Estimated by a model fitted to DFT

ML-estimated r2SCAN+rVV10 run on L21 Co₂FeAl (111) on a fcc Au (111) substrate finished: work of separation = 3.13 J/m²
ML-estimated r2SCAN+rVV10 run on cubic Pd₃Sn (110) on a cubic Ba₂MgWO₆ (110) substrate (remark: this method failed a lab check: work of separation) finished: work of separation = 1.19 J/m²
ML-estimated r2SCAN+rVV10 run on cubic TiRu (111) on a cubic Si (111) substrate (remark: this method failed a lab check: work of separation) finished: work of separation = 4.5 J/m²
ML-estimated r2SCAN+rVV10 run on hexagonal Pt₂Si₃ (0001) on a cubic Ge (100) substrate (remark: this method failed a lab check: work of separation) finished: work of separation = 2.17 J/m²
ML-estimated r2SCAN+rVV10 run on Pm-3n Nb3Au(111) on P-3m1 MgBr2(0001) (remark: this method failed a lab check: work of separation) finished: work of separation = 0.51 J/m²
ML-estimated r2SCAN+rVV10 run on cubic V₃Si (110) on an orthorhombic Rb₂S₅ (001) substrate (remark: this method failed a lab check: work of separation) finished: work of separation = 4.14 J/m²
ML-estimated r2SCAN+rVV10 run on TiSi₂ (001) [Fddd] on a rhombohedral RbLuSe₂ (101̄4) substrate (remark: this method failed a lab check: work of separation) finished: work of separation = 0.91 J/m²
ML-estimated r2SCAN+rVV10 run on P3221 SiO2(10-10) on P42/mbc SeO2(100) finished: work of separation = 1.79 J/m²
ML-estimated r2SCAN+rVV10 run on cubic Pd₃Sn (100) on a tetragonal AgGaS₂ (110) substrate (remark: this method failed a lab check: work of separation) finished: work of separation = 1.8 J/m²
ML-estimated r2SCAN+rVV10 run on orthorhombic PtSi (100) on an orthorhombic V₃B₄ (110) substrate finished: work of separation = 3.32 J/m²
ML-estimated r2SCAN+rVV10 run on rhombohedral GeSb₂Te₄ (0001) on a cubic GaP (111)B substrate finished: work of separation = 0.46 J/m²
ML-estimated r2SCAN+rVV10 run on P63/mmc GaS(0001) on I41/amd TbPO4(100) finished: work of separation = 0.35 J/m²
ML-estimated r2SCAN+rVV10 run on cubic Ti₂C (100) on a cubic ZnSe₂ (100) substrate (remark: this method failed a lab check: work of separation) finished: work of separation = 2.94 J/m²
ML-estimated r2SCAN+rVV10 run on P21/m HfSe3(10-1) on R-3m CsICl2(10-11) finished: work of separation = 0.28 J/m²
ML-estimated r2SCAN+rVV10 run on P6/mmm CoSn(10-10) on Pm-3m CsPbCl3(100) (remark: this method failed a lab check: work of separation) finished: work of separation = 1.02 J/m²
ML-estimated r2SCAN+rVV10 run on hexagonal NbSe₂ (0001) on a cubic C (111) substrate (remark: this method failed a lab check: work of separation) finished: work of separation = 1.33 J/m²
ML-estimated r2SCAN+rVV10 run on Pm-3m Ti3AlC(100) on Fd-3m ZnGa2O4(100) (remark: this method failed a lab check: work of separation) finished: work of separation = 3.64 J/m²
ML-estimated r2SCAN+rVV10 run on Be(0001) on Ca-ended CaSnO3(010) (orthorhombic perovskite structure) (remark: this method failed a lab check: a work of adhesion's change between two substrates) finished: work of separation = 1.48 J/m²
ML-estimated r2SCAN+rVV10 run on cubic HfB₁₂ (100) on a hexagonal ZrB₂ (112̄0) substrate finished: work of separation = 4.58 J/m²
ML-estimated r2SCAN+rVV10 run on hexagonal TiB₂ (0001) on an antifluorite Rh₂P (100) substrate finished: work of separation = 6.18 J/m²
ML-estimated r2SCAN+rVV10 run on hexagonal La (0001) on a cubic PtAl (100) substrate finished: work of separation = 2.86 J/m²
ML-estimated r2SCAN+rVV10 run on Fm-3m ThP(100) on F-43m CdS(100) (remark: this method failed a lab check: work of separation) finished: work of separation = 1.38 J/m²
ML-estimated r2SCAN+rVV10 run on L12 ScRh₃ (100) on a rosiaite-type PbSb₂O₆ (101̄2) substrate (remark: this method failed a lab check: work of separation) finished: work of separation = 2.94 J/m²
ML-estimated r2SCAN+rVV10 run on cubic CdS (100) on a rhombohedral LiCoO₂ (101̄4) substrate finished: work of separation = 0.85 J/m²
ML-estimated r2SCAN+rVV10 run on cubic MgTe₂ (100) on a tetragonal MnF₂ (100) substrate finished: work of separation = 0.7 J/m²
ML-estimated r2SCAN+rVV10 run on B2 TbMg (100) on a tetragonal SrHCl (001) substrate (remark: this method failed a lab check: work of separation) finished: work of separation = 0.51 J/m²
ML-estimated r2SCAN+rVV10 run on cubic FeNi₃ (110) on a tetragonal CuAu (110) substrate finished: work of separation = 3.22 J/m²
ML-estimated r2SCAN+rVV10 run on trigonal Ta₂C (101̄0) on a rock-salt SrPo (100) substrate (remark: this method failed a lab check: work of separation) finished: work of separation = 1.77 J/m²
ML-estimated r2SCAN+rVV10 run on R-3m B13C2(01-12) on P21 HfZrO4(102) [ferroelectric hafnia (210)] (remark: this method failed a lab check: work of separation) finished: work of separation = 2.55 J/m²
ML-estimated r2SCAN+rVV10 run on rhombohedral ScCl₃ (0001) on a rhombohedral Sr₃P₂O₈ (0001) substrate finished: work of separation = 0.23 J/m²
ML-estimated r2SCAN+rVV10 run on zinc-blende BeTe (110) on a hexagonal CuScO₂ (112̄0) substrate finished: work of separation = 0.88 J/m²
ML-estimated r2SCAN+rVV10 run on F-43m HoAuSn(110) on F-43m BeS(110) finished: work of separation = 1.01 J/m²